Machine-learning estimates, not calculations

- monoclinic hafnium oxide (space group P21/c), N–Al complex (N(i)–Al(Hf)): ML-predicted HSE06 (remark: shallow levels aren't counted) transition level above valence band (+4/+2) 0.43 eV
- sapphire (alumina), Fe–P complex (Fe(i)–P(Al)): ML-estimated HSE06 (remark: shallow levels aren't counted) transition level above valence band (-3/-4) 7.42 eV